- rhombohedral V8Sr8SiGe7O8 (R-3m): ML-r²SCAN largest on-site spin moment (sphere-integrated) 1.52 Bohr magnetons
- orthorhombic Ag3Sc2YGeS8 (Pmn21): ML-r2SCAN shifted to the HSE06 gap real part of the complex refractive index at 589 nm 2.74
- monoclinic Tl2Nb2Rb7Cl11O4 (C2): ML-r2SCAN+rVV10 and r2SCAN largest squared electromechanical coupling coefficient for thickness vibration 1.16 %
- Sr4ZnSe4S2 (Cmc21), Sr vacancy: ML-HSE06 (remark: further charges may be stable) (0/1-) thermodynamic transition level below the conduction band edge 1.77 eV